Within ML-r2SCAN+U and HSE06, Ca2BaFe(CO3)4 (P-1) is found to have a birefringence of 0.161. Within ML-HSE, LiAlF4 (Cmcm) is found to have a birefringence of 0.012. Within ML-r2SCAN+rVV10 and HSE06, AuGeF6 (P-1) is found to have a birefringence of 0.129. Within ML-HSE, LaBiO3 (P21/m) is found to have a birefringence of 0.134. Within ML-HSE, PuPS4 (P4/mmm) is found to have a birefringence of 0.130. Within ML-r²SCAN, BaCa3Ge2 (Pmc21) is found to have a birefringence of 0.108. Within ML-HSE06, of the electrons alone, at long wavelengths, Tl2CdSi3Te4S4 (P-3m1) is found to have a birefringence of 0.217. Within ML-r2SCANh, of the electrons alone, at long wavelengths, KHf6O2(CN2)3F15 (Cm) is found to have a birefringence of 0.331.